amorphous SiO₂/HfO₂ gate stack with 75% Ga–25% Tl oxide dipole layer
functional: ML-DFT (r2SCAN)
remark: a learned potential made the glass; this method failed a lab check; the HfO2 is largely crystalline
Vt shift: -0.350 V

amorphous SiO₂/HfO₂ gate stack with 50% C–50% P oxide dipole layer
functional: ML-DFT (r2SCAN)
remark: a learned potential made the glass; this method failed a lab check; the HfO2 is largely crystalline
Vt shift: -0.577 V

amorphous SiO₂/HfO₂ gate stack with 50% Ga–50% In oxide dipole layer
functional: ML-DFT (r2SCAN)
remark: a learned potential made the glass; this method failed a lab check; the HfO2 is largely crystalline
Vt shift: -0.037 V

amorphous SiO₂/HfO₂ gate stack with 75% Ta–25% Nb oxide dipole layer
functional: ML-DFT (r2SCAN)
remark: a learned potential made the glass; this method failed a lab check; the HfO2 is largely crystalline
Vt shift: -0.207 V

amorphous SiO₂/HfO₂ gate stack with 50% Ca–50% Sc oxide dipole layer
functional: ML-DFT (r2SCAN)
remark: a learned potential made the glass; this method failed a lab check; the HfO2 is largely crystalline
Vt shift: -0.524 V

amorphous SiO₂/HfO₂ gate stack with 75% Be–25% Sr oxide dipole layer
functional: ML-DFT (r2SCAN)
remark: a learned potential made the glass; this method failed a lab check; the HfO2 is largely crystalline
Vt shift: -0.315 V

amorphous SiO₂/HfO₂ gate stack with 75% Na–25% Al oxide dipole layer
functional: ML-DFT (r2SCAN)
remark: a learned potential made the glass; this method failed a lab check; the HfO2 is largely crystalline
Vt shift: -1.206 V

BeO_x-inserted amorphous SiO₂/HfO₂
functional: ML-DFT (r2SCAN)
remark: a learned potential made the glass; this method failed a lab check; the HfO2 is largely crystalline
Vt shift: 0.054 V

amorphous SiO₂/HfO₂ gate stack with 75% Sr–25% Te oxide dipole layer
functional: ML-DFT (r2SCAN)
remark: a learned potential made the glass; this method failed a lab check; the HfO2 is largely crystalline
Vt shift: -1.024 V

amorphous SiO₂/HfO₂ gate stack with 50% Gd–50% Ti oxide dipole layer
functional: ML-DFT (r2SCAN)
remark: a learned potential made the glass; this method failed a lab check; the HfO2 is largely crystalline
Vt shift: -0.221 V

amorphous SiO₂/HfO₂ gate stack with 50% Bi–50% Yb oxide dipole layer
functional: ML-DFT (r2SCAN)
remark: a learned potential made the glass; this method failed a lab check; the HfO2 is largely crystalline
Vt shift: -0.540 V

amorphous SiO₂/HfO₂ gate stack with 75% Sn–25% Gd oxide dipole layer
functional: ML-DFT (r2SCAN)
remark: a learned potential made the glass; this method failed a lab check; the HfO2 is largely crystalline
Vt shift: -0.120 V